We used a machine-learned model to estimate what the named method would give for every value below; these are not calculations or measurements. Some random noise has been added.

Density functional theory with ML-estimated r2SCAN puts the energy of segregation (dopant at the optimal interface site minus dopant in the semiconductor) for the vanadium interstitial at the junction of Nb2AlC and Ge(110) (remark: an idealized interface) at -2.71 eV.
Modelling interstitial F where La3In meets Si(001) (remark: an idealized interface) with ML-estimated r2SCAN, one finds that the dopant segregation energy is -3.9 eV.
Using ML-estimated HSE06, we find that the pair binding energy (neutral charge states, negative if unbound) for O on the Ge sublattice adjacent to substitutional Y in Ge (Fd-3m) is 3.5 eV.
ML-estimated r2SCAN puts the interface segregation energy (referenced to the dopant inside the semiconductor, negative if the best interface site attracts it) for the S interstitial at the VGe2/Si(110) interface (remark: an idealized interface) at about -2.84 eV.
In the ML-estimated r2SCAN description of the Cu(111)/BaO-ended BaZrO3(001) (cubic perovskite structure) interface after the addition of Al at a dose of 1.9e14 cm^-2 (remark: not checked against measurements), the relaxed work of separation (cost per unit area of detaching the film, with the impurity on the more favourable face) is 1.27 J/m².
In ML-estimated HSE06, the sequential binding energy (energy with which the preformed neutral cluster holds one further neutral interstitial) associated with germanium containing an interstitial Ti atom attached to a monovacancy with one Sn substituted in its first shell is 2.7 eV.
We consider Sb on a host lattice site at the buried interface of Al (fcc)-covered Si(110) (remark: an idealized interface), for which the ML-estimated r2SCAN segregation energy (final minus initial energy as the dopant leaves the semiconductor interior for the best interface site) is -1.17 eV.
The neutral-state binding energy for Cd substituting for Si and As at a site normally held by O side by side in HfSiO4, according to ML-estimated HSE06, is about 4.4 eV.
We consider Au(111) bonded to MoN-ended MoN(11-20) (δ-MoN structure) with C at 7.2 atoms per nm² in between (remark: this method has passed no lab check, and failed one on pairs that react), for which the ML-estimated r2SCAN+rVV10 work of separation (relaxed separated slabs minus the joined interface, per unit area, with the impurity on its preferred side) is about 2.07 J/m2.
With ML-estimated r2SCAN, the best-site segregation energy for an interface between EuSi2 and Si(001) containing Ti at an interstitial site (remark: an idealized interface) is -2.32 eV.
